Approximate values from a learned model for known or invented materials.

Compound; Space group; Theory; Elastic shear modulus [GPa]
BeCu4BiSb2; P-4m2; ML-r2SCAN meta-GGA; 27